Estimated by a model fitted to DFT

{"formula": "silicon", "case": "Bi on Si's site next to interstitial Be", "xc": "ML-HSE06", "binding energy (positive if they attract) (Bi_Si(+1) + Be_i(0) → Bi_Si–Be_i(+1)) [eV]": 0.5}
{"formula": "monoclinic HfO2", "case": "complex of a Fe_Hf substitution and a C_i interstitial", "xc": "ML-predicted HSE06", "binding energy (positive if they attract) (Fe_Hf(-2) + C_i(0) → Fe_Hf–C_i(-2)) [eV]": 1.2}
{"formula": "wurtzite AlN", "case": "1NN complex of In at a site normally held by Al with a single Mn interstitial", "xc": "ML-predicted HSE06", "remark": "shallow levels aren't counted", "+2/+1 transition level relative to the CBM (downward) [eV]": 3.57}
{"formula": "HfZrO4", "sg": "Pc", "case": "B_Hf-In_Zr pair, an ordered alloy", "xc": "surrogate HSE06", "neutral complex dissociation energy [eV]": 1.12}
{"formula": "4H-SiC", "case": "oxygen on the silicon site next to platinum on the silicon site", "xc": "ML-HSE06", "remark": "shallow levels aren't counted", "transition level below conduction band (+2/+1) [eV]": 2.69}
{"formula": "α-quartz SiO2", "case": "Sc_Si-F_i complex", "xc": "surrogate HSE06", "pair binding energy for a Fermi level at the conduction band's bottom [eV]": -0.43}
{"formula": "monoclinic ZrO2", "sg": "P21/c", "case": "Nb_Zr-W_Zr complex", "xc": "surrogate HSE06", "remark": "shallow levels aren't counted", "charge transition level (+2/+1) below the conduction band minimum [eV]": 1.86}
{"formula": "β-Ga2O3", "case": "nearest-neighbor pair of Si substituting for Ga and Ba replacing a Ga atom", "xc": "ML-HSE06", "complex binding energy for total charge +1 [eV]": 0.43}
{"formula": "cubic BN", "case": "single Si atom replacing N with the Be_B substitutional defect as its nearest neighbour", "xc": "ML-estimated HSE06", "remark": "shallow levels aren't counted", "transition level above valence band (-1/-2) [eV]": 3.43}
{"formula": "wurtzite GaN", "case": "interstitial W atoms [+1]", "xc": "surrogate r2SCAN", "migration barrier [eV]": 1.21}
{"formula": "alpha-Al2O3", "sg": "R-3c", "case": "S_O-C_i complex", "xc": "surrogate HSE06", "binding energy for all-neutral constituents [eV]": 0.66}